Estimates for ideal, clean interfaces

ML-r2SCAN+rVV10 gives Pm-3m Sr3SnO(100) on R-3c LaAlO3(01-12) (remark: this method failed a lab check: work of separation) a work per unit area to separate the interface into two free surfaces of 1.35 J/m^2.
ML-r2SCAN+rVV10 predicts that the Ba2HfS4(001)/Y2Ge2O7(001) interface has a work per unit area to separate the interface into two free surfaces of 0.82 J/m^2.
ML-r2SCAN+rVV10 gives the NiSi2(111)/KNO3(11-20) interface (remark: this method failed a lab check: work of separation) a work per unit area to separate the interface into two free surfaces of 0.42 J/m^2.
ML-r2SCAN+rVV10 gives the Cr5B3(101)/Ge(100) interface (remark: this method failed a lab check: work of separation) a work per unit area to separate the interface into two free surfaces of 2.99 J/m^2.
ML-r2SCAN+rVV10 predicts that the Cu3Au(100)/Ni2In3(0001) interface has a work per unit area to separate the interface into two free surfaces of 2.52 J/m^2.
ML-r2SCAN+rVV10 gives Fd-3m C(111) on R-3c Ga2O3(0001) a work per unit area to separate the interface into two free surfaces of 1.74 J/m^2.
ML-r2SCAN+rVV10 gives the ZrMo2(100)/TlAlF4(001) interface (remark: this method failed a lab check: work of separation) a work per unit area to separate the interface into two free surfaces of 1.33 J/m^2.
ML-r2SCAN+rVV10 predicts that the TaAs2(10-1)/Hf3AlN(010) interface has a work per unit area to separate the interface into two free surfaces of 3.89 J/m^2.
ML-r2SCAN+rVV10 predicts that the ThTe(100)/HfN(100) interface has a work per unit area to separate the interface into two free surfaces of 2.43 J/m^2.
ML-r2SCAN+rVV10 gives the ScSe(100)/TbMg(100) interface a work per unit area to separate the interface into two free surfaces of 2.01 J/m^2.
ML-r2SCAN+rVV10 gives the ZrTe(10-10)/Ti5Te4(100) interface a work per unit area to separate the interface into two free surfaces of 0.38 J/m^2.
ML-r2SCAN+rVV10 gives the Y2C(0001)/ZrGe(110) interface a work per unit area to separate the interface into two free surfaces of 2.09 J/m^2.
ML-r2SCAN+rVV10 gives Fm-3m DyH2(111) on F-43m ScPdSb(110) (remark: this method failed a lab check: work of separation) a work per unit area to separate the interface into two free surfaces of 1.74 J/m^2.
ML-r2SCAN+rVV10 predicts that the Ti(0001)/NbGa3(001) interface has a work per unit area to separate the interface into two free surfaces of 4.04 J/m^2.
ML-r2SCAN+rVV10 predicts that P31c Si3N4(10-10) on Fm-3m NaI(110) has a work per unit area to separate the interface into two free surfaces of 1.01 J/m^2.
ML-r2SCAN+rVV10 gives the HfIr3(111)/tetragonal BaTiO3(100) interface (remark: this method failed a lab check: work of separation) a work per unit area to separate the interface into two free surfaces of 2.08 J/m^2.